In place of calculations or measurements, all entries below give a machine-learned model's estimate of what the named method would yield. Some random noise has been added.

The surrogate HSE06 result for the binding energy (separated minus paired, all defects neutral) of Ge at a site normally held by In as a nearest neighbour of a single La atom replacing In in InGaZnO4 (P2/m) is 0.4 eV.
The value we adopt for the surrogate r2SCAN+rVV10 separation energy per unit area (after relaxation, impurity kept on the side that minimizes the energy) of Pt(111) on lithium metasilicate-type Li2SiO3(100) with C impurities at 5.0e14 cm⁻² between them (remark: this method failed a lab check: a work of adhesion's change between two substrates) is about 0.6 J/m2.
The surrogate r2SCAN result for the interface segregation energy (lowest-energy interface site minus semiconductor bulk site) of S at a site normally held by Si at the buried interface of Ir2Si-covered Si(110) (remark: an idealized interface) is -2.2 eV.
Modelling a pair of adjacent defects in SnO2 (P42/mnm) comprising Ni at a site normally held by Sn and a single O interstitial with surrogate HSE06, one finds that the pair stabilization energy (energy saved by combining two neutral defects into a neutral complex) is 0.9 eV.
Next is Ta(110) deposited over 9.8e14 atoms/cm² of N on Ti-ended Ti5Si3(0001) (Mn5Si3 structure) (remark: not checked against measurements), where surrogate r2SCAN puts the work of separation (relaxed separated slabs minus the joined interface, per unit area, with the impurity on its preferred side) at about 2.97 J/m².
The surrogate r2SCAN prediction for the dopant segregation energy of an extra Pt atom between lattice sites at the buried interface of PdGa5-covered Si(001) (remark: an idealized interface) is about -3.1 eV.
We consider H at an interstitial site next to interstitial Ta in silicon, for which the surrogate HSE06 binding energy (cost of moving the two defects far apart, all species neutral) is about 1.4 eV.
Note that the surrogate r2SCAN relaxed work of separation (impurity left on the energetically preferred surface) for Cu(111)/MoSi-ended Mo3Si(001) (A15 structure) with O impurities at 1.1e15 cm⁻² between film and substrate (remark: not checked against measurements) is about 1.04 J/m².
For the 1NN complex of Pt substituting for Si with a single vanadium interstitial in Si, we find the surrogate HSE06 pairing energy (isolated neutral defects minus neutral pair, positive if bound) to be about 2.2 eV.
For a layer of Mo(110) on a substrate of A-type sesquioxide-type La2O3(0001) with C at an areal density of 5.6 nm^-2 sandwiched between them (remark: this method failed a lab check: a work of adhesion's change between two substrates), surrogate r2SCAN+rVV10 gives the relaxed separation energy per unit area as 1.5 J/m².
With surrogate HSE06, the binding energy for a defect pair in Ge with a single Ru interstitial next to substitutional Bi (remark: all defects neutral) is about 0.3 eV.
Estimated pairing energy (isolated neutral defects minus neutral pair, positive if bound) for a vacancy on the In sublattice next to a single Ge atom replacing Zn in InGaZnO4 (P2/m) (surrogate HSE06): 4.1 eV.
The interfacial segregation energy for the Hf_i defect at the plane of contact between VSi2 and Si(110) (remark: an idealized interface), according to surrogate r2SCAN, is -3.10 eV.
Surrogate r2SCAN puts the interface segregation energy for the Y5Ge3/Si(111) interface with a substitutional Be atom (remark: an idealized interface) at -2.24 eV.
The short answer is that the surrogate r2SCAN+rVV10 work of separation (relaxed separated slabs minus the joined interface, per unit area, with the impurity on its preferred side) for WC-ended W2C(110) (ζ-Fe2N structure) covered first with 0.95 ML of Ti and then with W(110) (remark: this method has passed no lab check, and failed one on pairs that react) is 4.8 J/m².
The table lists the surrogate r2SCAN+rVV10 relaxed separation work for Ga(010)/rutile-type TiO2(110) with Al at 1.33 monolayer coverage between film and substrate (remark: this method failed a lab check: a work of adhesion's change between two substrates) as 1.5 J/m2.
With the surrogate r2SCAN functional, the interfacial dopant segregation energy for one Mn atom in an interstitial position at the interface of Si(001) with an overlayer of Cr3Si (remark: an idealized interface) works out to -2.48 eV.
